Machine-learning estimates, not calculations

monoclinic NbTe₂(201̄)/L12 CuAu₃(111) interface
functional: ML-estimated r2SCAN+rVV10
work of separation: 0.98 J/m²